Surrogate-model predictions for materials that may not exist:

When C6H18Cl4As2Ge (P21) is calculated with ML-HSE06, the predicted band gap is 4.3 eV.
When MoNi3 on Si(111) is calculated with ML-r2SCAN with HSE06 band edges (remark: this method failed a lab check), the electron barrier is 0.6 eV.
When SrHf15O31 (#1) is calculated with ML-PBE0, the static permittivity is 18.
We ran ML-r2SCAN on RhNb3(PO4)6 (#146) and found that its mean electron mass is 6 electron masses.